Machine-learning estimates, not calculations

Formula	Functional	Remark	Result
δ-Ni2Si(100)/tetragonal Fe2B(001) stack	ML-predicted r2SCAN+rVV10	-	separation work 4.41 J/m2
orthorhombic CaTi2O4(021)/monoclinic Sb2AsS2(20-1) stack	ML-predicted r2SCAN+rVV10	this method failed a lab check: work of separation	separation work 1.72 J/m2
Ta-ended tungsten carbide-type TaN(10−12) covered by Ce(111)	ML-predicted r2SCAN+rVV10	this method has passed no lab check, and failed one on pairs that react	ideal work of separation (W_sep) 3.2 J/m2
Pm-3m Cu3Au(100) on I4/mmm Gd2BiO2(001)	ML-predicted r2SCAN+rVV10	-	separation work 2.68 J/m2
tetragonal MoO2(100)/monoclinic TaSb2(20-1) stack	ML-predicted r2SCAN+rVV10	-	separation work 0.74 J/m2
rhombohedral Bi2GeTe4(0001)/rhombohedral RbLaO2(10-14) stack	ML-predicted r2SCAN+rVV10	-	separation work 0.39 J/m2
P63/mmc Zr3Al3C5(0001) on Fm-3m Co(111)	ML-predicted r2SCAN+rVV10	-	separation work 3.44 J/m2
α-MoB(001)/trigonal MgAl2C2(10-11) stack	ML-predicted r2SCAN+rVV10	this method failed a lab check: work of separation	separation work 1.54 J/m2